Surrogate-model predictions

P4132 Ta3Al2C(110) on R32 Ni3S2(01-12) by ML-estimated r²SCAN+rVV10 → work of separation W$_{sep}$ 4.39 J/m^2
hexagonal Mg (0001)/orthorhombic AlInN$_2$ (010) [wurtzite (10-10)] by ML-estimated r²SCAN+rVV10 (remark: this method failed a lab check: work of separation) → work of separation W$_{sep}$ 2.21 J/m^2
Im-3m K(111) on P63/mmc Sm(0001) by ML-estimated r²SCAN+rVV10 → work of separation W$_{sep}$ 0.6 J/m^2
NiAl (110)–Mo-terminated A15-type Mo$_3$Si (001) interface by ML-estimated r²SCAN+rVV10 (remark: this method has passed no lab check, and failed one on pairs that react) → work of separation W$_{sep}$ 3.28 J/m^2
rhombohedral Bi (0001)/hexagonal YCu$_5$ (0001) by ML-estimated r²SCAN+rVV10 → work of separation W$_{sep}$ 1.26 J/m^2
tetragonal MoO$_2$ (101)/fluorite ThO$_2$ (110) by ML-estimated r²SCAN+rVV10 (remark: this method failed a lab check: work of separation) → work of separation W$_{sep}$ 1.3 J/m^2
D03 Fe$_3$Al (100)/hexagonal CrSb (10$\bar{1}$0) by ML-estimated r²SCAN+rVV10 → work of separation W$_{sep}$ 3.23 J/m^2
Pm-3m ScRh3(110) on P63/mmc Ti2GaN(0001) by ML-estimated r²SCAN+rVV10 → work of separation W$_{sep}$ 5.33 J/m^2
hexagonal Ta$_2$AlC (0001)/fcc Pt (111) by ML-estimated r²SCAN+rVV10 → work of separation W$_{sep}$ 6.36 J/m^2
Fm-3m PtIn2(110) on Fm-3m Rb2O(110) by ML-estimated r²SCAN+rVV10 (remark: this method failed a lab check: work of separation) → work of separation W$_{sep}$ 1.31 J/m^2
rhombohedral Ni$_3$Se$_2$ (01$\bar{1}$2)/hexagonal LaGa$_2$ (10$\bar{1}$1) by ML-estimated r²SCAN+rVV10 → work of separation W$_{sep}$ 1.43 J/m^2
hexagonal Co (0001)/tetragonal Ba$_2$TiSi$_2$O$_8$ (100) by ML-estimated r²SCAN+rVV10 (remark: this method failed a lab check: work of separation) → work of separation W$_{sep}$ 0.8 J/m^2